Surrogate-model predictions

formula & case & theory & pairing energy (Fermi level at the conduction band minimum, positive means attraction) [eV] \\
\hline
AlN (aluminum nitride) & Br-on-N substitution adjacent to a Br-on-N substitution & ML-estimated HSE & 0.41 \\